A fitted model's guesses for real and hypothetical materials (not simulated directly):

When Ba2Ni3Zn2 (space group C2/m, #12) is calculated with ML-r2SCAN, the real permittivity ε′ at 633 nm is -3.

When Hf2TaWGe2 (space group Immm, #71) is calculated with ML-r2SCAN, the real permittivity ε′ at 633 nm is 5.

We ran ML-r2SCAN on Zr2Ga3CuAg16Au18 (space group C2/m, #12) and found that its real permittivity ε′ at 633 nm is -16.

When Hf4AlVC4 (space group C2/m, #12) is calculated with ML-r2SCAN, the real permittivity ε′ at 633 nm is 4.

When Sc3Sr3Zn4 (space group Amm2) is calculated with ML-r2SCAN, the real permittivity ε′ at 633 nm is -6.

We ran ML-r2SCAN on TaZr4C5 (space group Immm, #71) and found that its real permittivity ε′ at 633 nm is 6.

When Rh3AuTe (space group Pmc2_1, #26) is calculated with ML-r2SCAN, the real permittivity ε′ at 633 nm is -6.

We ran ML-r2SCAN on Ca3Ni2Al4 (space group P-31m) and found that its real permittivity ε′ at 633 nm is -4.

We ran ML-r2SCAN on Ba2LaMg6 (space group P6/mmm, #191) and found that its real permittivity ε′ at 633 nm is -9.

We ran ML-r2SCAN on In2Mg3Cu4 (space group P-3m1, #164) and found that its real permittivity ε′ at 633 nm is -3.

We ran ML-r2SCAN+rVV10 on Ba4GaZn (space group P4/mmm, #123) and found that its real permittivity ε′ at 633 nm is -5.

We ran ML-r2SCAN on V3Ru3Pt2 (space group Pmmm, #47) and found that its real permittivity ε′ at 633 nm is 0.

When Nb3PS3 (space group P63/m) is calculated with ML-r2SCAN, the real permittivity ε′ at 633 nm is 5.

We ran ML-r2SCAN on Y2RhPt4Sn3 (space group P-4m2) and found that its real permittivity ε′ at 633 nm is -3.

When LiEr4Ag3Te8Se16 (space group Pmmm, #47) is calculated with ML-r2SCAN+rVV10, the real permittivity ε′ at 633 nm is 4.

We ran ML-r2SCAN on Ca2Rh6Ni (space group Fmmm, #69) and found that its real permittivity ε′ at 633 nm is -14.

We ran ML-r2SCAN on Zr3MnC2 (space group Cmmm) and found that its real permittivity ε′ at 633 nm is 4.

When Y2IrNb (space group P2_1/m, #11) is calculated with ML-r2SCAN, the real permittivity ε′ at 633 nm is 1.

We ran ML-r2SCAN on Nb4Mo3Cr2 (space group I4/m, #87) and found that its real permittivity ε′ at 633 nm is -2.

When TiRhPtGa (space group F-43m, #216) is calculated with ML-r2SCAN, the real permittivity ε′ at 633 nm is 11.

We ran ML-r2SCAN on NiSnGa4 (space group I4/mcm, #140) and found that its real permittivity ε′ at 633 nm is -17.

When La5Ir2Si5 (space group C2/m) is calculated with ML-r2SCAN, the real permittivity ε′ at 633 nm is 2.

We ran ML-r2SCAN on Fe2RhAl (space group P4/mmm, #123) and found that its real permittivity ε′ at 633 nm is -6.

When AuLi2Se4 (space group P-42m, #111) is calculated with ML-r2SCAN+rVV10, the real permittivity ε′ at 633 nm is 0.